Surrogate-model predictions

## trigonal La₂O₂Se(0001) covered by β-Mo₂N(001)
ML-estimated r2SCAN+rVV10 results
remark: this method failed a lab check: work of separation
W_sep: 1.3 J m⁻²

## cubic SrMg(100) covered by orthorhombic ScSi(010)
ML-estimated r2SCAN+rVV10 results
W_sep: 1.5 J m⁻²

## wurtz-stannite AgCd₂GaS₄(100) covered by B₂₇-TiB(001)
ML-estimated r2SCAN+rVV10 results
remark: this method failed a lab check: work of separation
W_sep: 2.5 J m⁻²

## Pb-terminated PbTiO₃(100) covered by W(110)
ML-estimated r2SCAN+rVV10 results
remark: this method failed a lab check: a work of adhesion's change between two substrates
W_sep: 1.3 J m⁻²

## hexagonal ScTe(101̄0) covered by fcc Pt(100)
ML-estimated r2SCAN+rVV10 results
W_sep: 2.6 J m⁻²

## rhombohedral Bi₂Te₂Se(0001) covered by anti-Ruddlesden-Popper Ca₄P₂O(001)
ML-estimated r2SCAN+rVV10 results
W_sep: 0.5 J m⁻²

## Pm-3m ScPd3(100) on P-3m1 MgAl2C2(0001)
ML-estimated r2SCAN+rVV10 results
remark: this method failed a lab check: work of separation
W_sep: 2.8 J m⁻²

## rhombohedral RbHoSe₂(0001) covered by hexagonal Nb₂GaC(0001)
ML-estimated r2SCAN+rVV10 results
remark: this method failed a lab check: work of separation
W_sep: 0.4 J m⁻²

## P42/mnm MgH2(110) on F-43m InAs(110)
ML-estimated r2SCAN+rVV10 results
W_sep: 0.8 J m⁻²

## P63/mmc SrCuAs(10-10) on P63/mmc GaS(0001)
ML-estimated r2SCAN+rVV10 results
W_sep: 0.4 J m⁻²

## stannite Cu₂CdGeTe₄(001) covered by monoclinic Ir₄Si₅(001)
ML-estimated r2SCAN+rVV10 results
remark: this method failed a lab check: work of separation
W_sep: 1.4 J m⁻²

## CsCl-type TbZn(110) covered by cubic ScSb(100)
ML-estimated r2SCAN+rVV10 results
W_sep: 1.6 J m⁻²

## P-3m1 MgBe2N2(10-11) on Pm-3m CsCl(100)
ML-estimated r2SCAN+rVV10 results
W_sep: 0.4 J m⁻²

## orthorhombic Pd₃S(001) covered by C49 ZrSi₂(021)
ML-estimated r2SCAN+rVV10 results
W_sep: 2.9 J m⁻²

## rhombohedral KDyS₂(0001) covered by orthorhombic Ba₂ZnSb₂(110)
ML-estimated r2SCAN+rVV10 results
W_sep: 0.6 J m⁻²

## Fm-3m Rb2SnCl6(100) on I4/mmm Sr4As2O(001)
ML-estimated r2SCAN+rVV10 results
W_sep: 0.3 J m⁻²

## matlockite-type PbBrF(001) covered by tetragonal GeO₂(100)
ML-estimated r2SCAN+rVV10 results
W_sep: 0.2 J m⁻²

## fcc Pd(100) covered by orthorhombic CuTe(001)
ML-estimated r2SCAN+rVV10 results
W_sep: 1.9 J m⁻²

## cubic AgBr(100) covered by tetragonal SrS₂(112)
ML-estimated r2SCAN+rVV10 results
W_sep: 0.7 J m⁻²

## rhombohedral Sr₃P₂O₈(011̄2) covered by cubic HfW₂(110)
ML-estimated r2SCAN+rVV10 results
remark: this method failed a lab check: work of separation
W_sep: 1.7 J m⁻²

## trigonal TiTe₂(0001) covered by L12 VIr₃(110)
ML-estimated r2SCAN+rVV10 results
W_sep: 1.9 J m⁻²

## monoclinic Ni₅Ge₃(100) covered by rutile IrO₂(100)
ML-estimated r2SCAN+rVV10 results
W_sep: 2.8 J m⁻²

## hexagonal Ti(101̄0) covered by hexagonal Mg(101̄0)
ML-estimated r2SCAN+rVV10 results
W_sep: 2.4 J m⁻²

## cubic LaH₂(111) covered by hexagonal Ti(0001)
ML-estimated r2SCAN+rVV10 results
W_sep: 2.3 J m⁻²